Within ML-r2SCAN+rVV10 with HSE06 band edges, P-4m2 InGaP2 (112) [zincblende (110)] with a P63/mmc InSe (0001) overlayer is found to have a valence offset (film less substrate) of -0.25 eV.
Within ML-r²SCAN, intermetallic TaNbCrRu (F-43m, No. 216) is found to have a plasma frequency of 3.89 eV.
Within ML-r²SCAN, TaNbPd2B2 (tantalum niobium palladium boride) (Amm2, No. 38) is found to have a plasma frequency of 4.14 eV.
the HfZrS2O2(0 0 1) surface (I4/mmm, No. 139) was studied in ML-r²SCAN, where its surface energy equals 0.55 J/m2.
amorphous Hf51Al25Si24 oxide was studied in ML-r²SCAN (remark: a learned potential made the glass), where its static dielectric constant equals 11.9.
Within ML-r²SCAN, intermetallic MnCo2In8 (Cmmm, No. 65) is found to have a bulk modulus of 67 GPa.
Within ML-r²SCAN, Zr20Co6As21 (P-3m1) is found to have a shear modulus of 76 GPa.
Within ML-r2SCAN+rVV10, amorphous zirconium-arsenic-tellurium-selenium (22 at.% Zr, 13 at.% As, 9 at.% Te and 56 at.% Se) (remark: a learned potential made the glass) is found to have a Young's modulus of 28.1 GPa.
Within ML-r²SCAN, Si2NiB4S8 (P63/mmc) is found to have a hole mass of 1.40 m_e.
intermetallic Ni5Rh4Ir (C2, No. 5) was studied in ML-r²SCAN, where its shear modulus equals 113 GPa.
the ordered Hf0.8Ti0.2N(3 1 0) surface (I4/m, No. 87) was studied in ML-r²SCAN, where its surface energy equals 1.62 J/m2.
α-In2Se3 monolayer (tetrahedral In down) in contact with Rh (111) was studied in ML-r2SCAN+rVV10 with HSE06 band edges (remark: this method failed a lab check), where its electron barrier equals 0.47 eV.